interface between OsV and a-HfO2 by ML-r2SCAN (remark: a learned potential made the glass; this method failed a lab check) -> WF_eff 4.04 eV